In place of calculations or measurements, all entries below give a machine-learned model's estimate of what the named method would yield. Some random noise has been added.

Method: ML-estimated HSE06; property: pair binding energy (energy of the isolated neutral defects minus that of the neutral pair); structure: one Sr atom in place of a host Si atom and a single P atom replacing Si on neighbouring sites in Si; value: 2.14 eV.
Question: For an extra Cr atom between lattice sites attached to a vacancy whose nearest neighbours include two P in Si (remark: all defects neutral), what is the interstitial-to-cluster binding energy in ML-estimated HSE06? Answer: 3.1 eV.
In this work, the dopant segregation energy (positive if the dopant prefers the semiconductor interior to every interface site) for substitutional N at an interface site in the Zr5Si3/Ge(110) stack (remark: an idealized interface) at the ML-estimated r2SCAN level is -3.15 eV.
The value we adopt for the ML-estimated r2SCAN dopant segregation energy (positive if the dopant prefers the semiconductor interior to every interface site) of a single Sb atom replacing Si at the interface of amorphous SiO2 on Si(001) (remark: an idealized interface; a learned potential made the glass) is -0.5 eV.
The table lists the ML-estimated r2SCAN dopant segregation energy for an interstitial Cu atom at the boundary between Ge(111) and a film of Pt3Si (cementite type) (remark: an idealized interface) as about -2.31 eV.
Q: What is the ML-estimated HSE06 pair binding strength (energy by which the neutral pair lies below its separate neutral constituents) for the nearest-neighbour pair of substitutional Sn on the Si site and substitutional Hf on the Si site in Si (Fd-3m)? A: 0.52 eV.
Note on the 1NN complex of Cl on the F sublattice with Sb substituting for F in CaF2 (Fm-3m): binding energy (cost of moving the two defects far apart, all species neutral) with ML-estimated HSE06 is about 0.2 eV.
Entry for Lu3Si5 on Ge(110) with interstitial Mn at the interface (remark: an idealized interface): ML-estimated r2SCAN segregation energy (dopant energy at the best interface site minus that inside the semiconductor) = about -3.1 eV.
We consider Al at an interstitial site placed at the amorphous Mg0.8Al0.2O1.1-on-Si(001) interface (remark: an idealized interface; a learned potential made the glass), for which the ML-estimated r2SCAN segregation energy per atom (most stable interface position minus a position inside the semiconductor) is -2.00 eV.
Note that the ML-estimated HSE06 complex binding energy (sum of the two neutral formation energies minus that of the neutral pair) for a vacant O site and the Au_Si substitutional defect in adjacent positions in the zircon, ZrSiO4 lattice is 6.45 eV.
The predicted work of separation for Ni(001) deposited over 0.44 ML of Zr on HfO2(001) (baddeleyite structure) (remark: not checked against measurements), using ML-estimated r2SCAN, is 2.8 J/m².
According to ML-estimated r2SCAN+rVV10, the relaxed separation work (lower of the values for leaving the impurity on the film or on the substrate) for Cr(110) on Zr-ended orthorhombic perovskite-type SrZrO3(101) with B impurities at 1.3e15 cm⁻² where the two meet (remark: this method failed a lab check: a work of adhesion's change between two substrates) equals 2.72 J/m2.
For Mg at a site normally held by Ce directly beside the Zn_Ce substitutional defect in CeO2 (Fm-3m), the pair binding energy (energy of the isolated neutral defects minus that of the neutral pair) expected from ML-estimated HSE06 is 0.4 eV.
The ML-estimated HSE06 data give the complex binding energy (sum of the two neutral formation energies minus that of the neutral pair) for a defect pair in diamond with substitutional Sc on the C site next to one Cl atom in place of a host C atom as 7.14 eV.
Here the dopant segregation energy (best interface site relative to the semiconductor interior, negative if the interface is preferred) for the ScSn2 (relaxed from COD 2003934)/Si(110) interface with Cl at an interstitial site (remark: an idealized interface) is given by ML-estimated r2SCAN as -4.4 eV.
